# Neural-network predictions for real and hypothetical materials (not first-principles results)

- Be8 Cd4 Co3 Se15 (C2/c, #15), (100)-oriented surface: ML-DFT (r2SCAN) ionization potential 5.7 eV
- Li3 N4 Sr2 Ta1 (C2/c, #15): ML-DFT (r2SCAN) electronic permittivity 4.9
- Al3 Hf2 Pd1 (P63/mmc, #194): ML-DFT (r2SCAN) mean linear thermal expansion at 300 K 9 ppm/K
- interface of InxGa1−xAs (x = 0.125) with In0.0625Al0.1875Ga0.75As on a (001) GaAs substrate: ML-HSE06 with spin–orbit coupling (remark: this method failed a lab check) electron barrier from the first layer into the second 0.2 eV
- Hf1 In2 S6 Se2 Y2 (P-1, #2), (-111)-oriented surface, from the bulk band edges: ML-DFT (r2SCAN) ionization potential 6.2 eV
- Cd1 Ni1 (P63/mmc, #194): ML-DFT (r2SCAN) bulk modulus 111 GPa
- Pb1 S3 Si1 (P-31m, #162): ML-r2SCAN and r2SCAN+rVV10 electronic permittivity 6.8
- Hf2 O8 Sn1 Ti1 (P2, #3), (100)-oriented surface: ML-DFT (r2SCAN) ionization potential 7.5 eV
- a-(K2O)0.566(SnO2)0.361(Al2O3)0.074: ML-r2SCAN+rVV10 (remark: a learned potential made the glass) density 3.8 g/cm³
- Al1 Nb1 Y1 (P4/nmm, #129): ML-DFT (r2SCAN) formation energy -0.3 eV/atom
- Pt5Ga3/gallium nitride (000-1) stack: ML-r2SCAN with HSE06 band edges (remark: this method failed a lab check) electron barrier 1.3 eV
- amorphous W64B30Ta6: ML-DFT (r2SCAN) (remark: a learned potential made the glass; the modulus is about 15% above a fully relaxed glass's) Young's modulus 283 GPa
- Ga1 Hf3 (P63/mmc, #194), (0001)-oriented surface: ML-DFT (r2SCAN) work function 4.2 eV
- Ag3Sn2Te4 (C2/c), (010) surface: ML-r2SCAN+rVV10 surface energy 0.4 J/m2
- TiNb6Au (P3m1): ML-DFT (r2SCAN) formation energy -0.1 eV/atom
- Fe2 Nb2 Y1 (I4/mmm, #139): ML-DFT (r2SCAN) plasma frequency 3.5 eV
- cobalt distannide (101) (I4/mcm) contact to strontium molybdate (001) (I41/a): ML-r2SCAN+rVV10 with HSE06 band edges (remark: this method failed a lab check) electron barrier 0.9 eV
- Sr2Nb5O9(001) (P4/mmm) grown on KAgO(101) (I4/mmm): ML-r2SCAN+rVV10 (remark: this method failed a lab check) work of separation 1.3 J/m²
- bilayer BaTa2F12: ML-r2SCAN+rVV10 (remark: this method failed a lab check) work of separation 0.30 J/m²
- interface of GaAs1−xSbx (x = 0.5625) with MgS1−xSex (x = 0.375) on a (001) In0.5Al0.5As0.5P0.5 substrate: ML-HSE06 with spin–orbit coupling (remark: this method failed a lab check) electron barrier from the first layer into the second 0.4 eV
- barium zinc fluoride (110) (Cmc21) grown on lanthanum gallate (110) (Pnma): ML-r2SCAN+rVV10 (remark: this method failed a lab check) work of separation 1.6 J/m²
- Rb3Sb (P63/mmc), (0001) surface: ML-DFT (r2SCAN) ionization potential 2.0 eV
- Cd1 Cu2 Sn1 Te4 (I-42m, #121), arsenic-for-tellurium substitution (As_Te): ML-r2SCAN+rVV10 with HSE06 band edges (remark: further charges may be stable) transition level above valence band (0/-1) 0.0 eV
- FePdPt6 (P4/mmm): ML-DFT (r2SCAN) estimated band gap 0.0 eV